Surrogate-model predictions for possibly hypothetical materials

Si3GeTe4 [R3m] was studied in ML-r²SCAN+rVV10, where its mean lattice thermal conductivity with one isotope of each element at 300 K by the Boltzmann equation in r2SCAN equals 4 W/(m K).
Within ML-r²SCAN+rVV10, BaSi3O4 [P-62c] is found to have a mean lattice thermal conductivity with one isotope of each element at 300 K by the Boltzmann equation in r2SCAN of 8 W/(m K).
BaV2O2Cl8 [P-1] (at 300 K) was studied in ML-r²SCAN+rVV10, where its isotopically pure lattice thermal conductivity equals 0.7 W/(m K).
Hg2GeSiP4 [I-4] was studied in ML-r2SCAN, where its mean lattice thermal conductivity with one isotope of each element at 300 K by the Boltzmann equation in r2SCAN equals 2.6 W/(m K).
FeYTeO6 [P42nm] (at 300 K) was studied in ML-r²SCAN+U, where its isotopically pure lattice thermal conductivity equals 9 W/(m K).
Er3Ta6Zn3GaS24 [I-4] (at 300 K) was studied in ML-r2SCAN, where its isotopically pure lattice thermal conductivity equals 1.2 W/(m K).
Zn16TcSi15O48 [P1] (at 300 K) was studied in ML-r2SCAN, where its isotopically pure lattice thermal conductivity equals 5 W/(m K).
Within ML-r²SCAN+rVV10, In2Sn2Te5Se3S [P-1] (at 300 K) is found to have an isotopically pure lattice thermal conductivity of 0.8 W/(m K).
Within ML-r2SCAN, LaBO3 [Cc] is found to have a mean lattice thermal conductivity with one isotope of each element at 300 K by the Boltzmann equation in r2SCAN of 2.1 W/(m K).
PdSiSe3 [P4212] was studied in ML-r2SCAN, where its mean lattice thermal conductivity with one isotope of each element at 300 K by the Boltzmann equation in r2SCAN equals 7 W/(m K).
Ba2Ca2AsPO [Cm] (at 300 K) was studied in ML-r2SCAN, where its isotopically pure lattice thermal conductivity equals 2.2 W/(m K).
In2UO6 [P321] (temperature: 300) was studied in ML-r2SCAN, where its mean lattice thermal conductivity with one isotope of each element at 300 K by the Boltzmann equation in r2SCAN equals 5 W/(m K).